compound	space group	case	functional	remark	(0/+) CTL above the VBM [eV]
BaZn(BO3)F	P-6	vanadium on the Zn site	ML-r²SCAN with HSE06 band edges	further charges may be stable	3.89
gadolinium scandium oxide GdScO3	Ibca	point defect Gd_i	ML-r²SCAN with HSE06 band edges	further charges may be stable	4.69
ordered Hg0.5Cd0.5O	R-3m	point defect Cl_O	ML-r²SCAN with HSE06 band edges	further charges may be stable	1.77
Cu2CdAl3PS5	P-4	F on S's site	ML-hybrid DFT (HSE06)	further charges may be stable	1.93
silver indium oxide AgInO2	R-3m	point defect Sn_In	ML-hybrid DFT (HSE06)	further charges may be stable	1.52
ordered In0.5Al0.5N	Pmc21	point defect V_N	ML-r²SCAN with HSE06 band edges	further charges may be stable	2.50
rubidium gallium chromium oxide RbGaCr2O8	C2/m	point defect H_i	ML-r²SCAN with HSE06 band edges	further charges may be stable	2.23
magnesium hafnium oxide Mg2HfO4	C2/m	point defect Co_Hf	ML-DD-RSH-CAM	further charges may be stable	1.15
luzonite-type In0.25Ga0.75As	-	point defect Sn_In	ML-hybrid DFT (HSE06)	further charges may be stable	1.02
CdGa4As4Se	R3m	vanadium on the Ga site	ML-DD-RSH-CAM	further charges may be stable	0.01
lanthanum copper tin selenide La3CuSnSe7	P63	point defect Sb_Sn	ML-r²SCAN+rVV10 with HSE06 band edges	further charges may be stable	1.10
Cd2As2O7	C2/m	point defect O_i	ML-r²SCAN with HSE06 band edges	further charges may be stable	1.23